Rough figures, taken from calculations and perturbed at random

## HfO2 (Pca21), complex of Ta substituting for Hf and a H interstitial
approximate HSE06 results
binding energy of the pair in charge state -3: 0.24 eV